Estimates for ideal, clean interfaces

Task: estimate the surrogate r2SCAN+rVV10 result for Cmcm ScGe(111) on Cc Cu2SiSe3(010) (remark: this method failed a lab check: work of separation).
Answer: work of separation 1.4 J m⁻²

Q: What does surrogate r2SCAN+rVV10 give for cubic PtIn<sub>2</sub>(111) covered by cubic Al(110)?
A: The work of separation is 1.8 J m⁻².

Q: What does surrogate r2SCAN+rVV10 give for cubic NbIr<sub>3</sub>(110) covered by tetragonal NbTe<sub>4</sub>(110)?
A: The work of separation is 2.5 J m⁻².

Task: estimate the surrogate r2SCAN+rVV10 result for Pm-3n Mo3Si(111) on P41212 Ti5Si4(100).
Answer: work of separation 4.5 J m⁻²

Task: estimate the surrogate r2SCAN+rVV10 result for hexagonal LaCu<sub>2</sub>(10-11) covered by tetragonal TiSb<sub>2</sub>(101).
Answer: work of separation 2 J m⁻²

Q: What does surrogate r2SCAN+rVV10 give for tetragonal SrMoO<sub>4</sub>(001) covered by cubic VRh<sub>3</sub>(100) (remark: this method failed a lab check: work of separation)?
A: The work of separation is 1.9 J m⁻².

Q: What does surrogate r2SCAN+rVV10 give for cubic PbTiO<sub>3</sub>(110) covered by rhombohedral TiNb<sub>3</sub>O<sub>6</sub>(10-11)?
A: The work of separation is 1.8 J m⁻².

Q: What does surrogate r2SCAN+rVV10 give for orthorhombic Sn<sub>2</sub>S<sub>3</sub>(001) covered by rhombohedral Bi<sub>2</sub>Te<sub>3</sub>(0001)?
A: The work of separation is 0.2 J m⁻².

Task: estimate the surrogate r2SCAN+rVV10 result for the monoclinic MoO2 (10-1)/BaNiO3 (10-10) interface (remark: this method failed a lab check: work of separation).
Answer: work of separation 0.6 J m⁻²

Task: estimate the surrogate r2SCAN+rVV10 result for cubic GeTe(110) covered by cubic LiAlSi(110).
Answer: work of separation 1.1 J m⁻²

Task: estimate the surrogate r2SCAN+rVV10 result for hexagonal Pd<sub>2</sub>Si(10-10) covered by orthorhombic V<sub>3</sub>B<sub>4</sub>(112).
Answer: work of separation 3.3 J m⁻²

Q: What does surrogate r2SCAN+rVV10 give for cubic Na(110) covered by hexagonal AuSn(10-11)?
A: The work of separation is 1.5 J m⁻².

Q: What does surrogate r2SCAN+rVV10 give for cubic KMgF<sub>3</sub>(100) covered by hexagonal BeO(10-10)?
A: The work of separation is 0.9 J m⁻².

Q: What does surrogate r2SCAN+rVV10 give for cubic CsBr(110) covered by tetragonal Ni<sub>3</sub>P(110) (remark: this method failed a lab check: work of separation)?
A: The work of separation is 0.5 J m⁻².

Q: What does surrogate r2SCAN+rVV10 give for hexagonal MoP(10-11) covered by cubic Fe(110)?
A: The work of separation is 4.1 J m⁻².